# Output of a DFT surrogate for known or invented materials

| Compound | Space group | Method | ωp [eV] |
|---|---|---|---|
| Ag₄Au₃Zn | C2/m, no. 12 | ML-r²SCAN | 7.9 |